Predictions of a model fitted to DFT (not calculations)

Q: What does ML-r2SCAN with HSE06 band edges give for SrVO3 on c-BN(110) (remark: this method failed a lab check)?
A: The electron barrier is 3.57 eV.

Q: What does ML-r2SCAN with HSE06 band edges give for Ti5Te4 on Si(001) (remark: this method failed a lab check)?
A: The electron barrier is 0.41 eV.

Q: What does ML-r2SCAN with HSE06 band edges give for NbC on Si(111), with segregated Be (remark: this method failed a lab check)?
A: The electron barrier is 0.44 eV.

Task: estimate the ML-r2SCAN with HSE06 band edges result for Co2Si on diamond(001) (remark: this method failed a lab check).
Answer: electron barrier 4.42 eV

Q: What does ML-r2SCAN with HSE06 band edges give for VRh on GaN(0001) (remark: this method failed a lab check)?
A: The electron barrier is 0.95 eV.

Q: What does ML-r2SCAN with HSE06 band edges give for the ScZn/Cd2SeTe(001) metal-semiconductor junction (remark: this method failed a lab check)?
A: The electron barrier is -0.15 eV.

Task: estimate the ML-r2SCAN with HSE06 band edges result for the Ni3Sb/ZnTe(110) metal-semiconductor junction (remark: this method failed a lab check).
Answer: electron barrier 1.14 eV

Task: estimate the ML-r2SCAN with HSE06 band edges result for MgAu on ZnO(10-10) (remark: this method failed a lab check).
Answer: electron barrier -0.14 eV